Approximate values from a learned model for possibly hypothetical materials

Task: estimate the ML-optB86b-vdW result for CdLa2Te4 in I-42d.
Answer: estimated energy band gap 0.97 eV

Q: What does ML-r²SCAN+U give for Mn2Ti3Nb(CrO4)6 in R3?
A: The estimated energy band gap is 0.22 eV.

Q: What does ML-DFT-r2SCAN give for Mo$_4$O$_{12}$Pb in Im-3m?
A: The estimated energy band gap is 0.00 eV.

Q: What does ML-r²SCAN+rVV10 give for GeLa$_2$S$_5$ in Pmmn?
A: The estimated energy band gap is 1.35 eV.

Task: estimate the ML-DFT-r2SCAN result for alpha-Be$_{17}$Ti$_2$.
Answer: estimated energy band gap 0.00 eV

Q: What does ML-DFT-r2SCAN give for Ge$_2$Pb$_5$Pd$_2$Pt in P4/mbm?
A: The estimated energy band gap is 0.00 eV.

Task: estimate the ML-DFT-r2SCAN result for La3GaSb2O11 in Pc.
Answer: estimated energy band gap 3.48 eV

Task: estimate the ML-DFT-r2SCAN result for Au$_8$Mg$_9$Sb$_3$ in C2.
Answer: estimated energy band gap 0.00 eV

Q: What does ML-r²SCAN+D4 give for I$_2$NbS in P1?
A: The estimated energy band gap is 0.77 eV.

Q: What does ML-DFT-r2SCAN give for Ag3Ge3Pd10W2 in Pmc21?
A: The estimated energy band gap is 0.00 eV.

Task: estimate the ML-DFT-r2SCAN result for CuSc$_6$Zn$_3$ in P2$_1$/m.
Answer: estimated energy band gap 0.00 eV

Task: estimate the ML-DFT-r2SCAN result for ClKO$_4$ in Pnma.
Answer: estimated energy band gap 6.91 eV